All results below come from a machine-learned surrogate that estimates what the named method would give; none is a calculation or measurement. Some random noise has been added.

With ML-estimated r2SCAN, the segregation energy (minimum dopant energy over interface sites minus its energy within the semiconductor) for Te on the Si sublattice placed at the Pd5In3-on-Si(111) interface (remark: an idealized interface) is -1.7 eV.
The value we adopt for the ML-estimated r2SCAN segregation energy (negative when the best interface site is more stable than a site inside the semiconductor) of the Cr3Ge/SiGe(001) interface with one Cr atom in an interstitial position (remark: an idealized interface) is -3.03 eV.
Evaluating the segregation energy (energy change on moving the dopant from inside the semiconductor to its most stable interface site) for the Mo interstitial at the Mo (bcc)/Si(001) interface (remark: an idealized interface) with ML-estimated r2SCAN gives -2.5 eV.
We report the ML-estimated r2SCAN relaxed interfacial work of separation for an overlayer of Sb(0001) on bixbyite-type Sc2O3(110) with an amount of Al equivalent to 1 ML at the buried interface (remark: not checked against measurements) as 1.0 J/m².
If you need the neutral-pair binding energy for the first-neighbour pair formed by the P-on-Sr substitution and a single Fe atom replacing Sr in SrTiO3 (I4/mcm), ML-estimated HSE06 gives 0.6 eV.
Modelling W on the Ge sublattice next to Cu substituting for Si in SiGe, ordered as zinc blende (the real alloy is random) with ML-estimated HSE06, one finds that the pair binding strength (energy by which the neutral pair lies below its separate neutral constituents) is 0.6 eV.
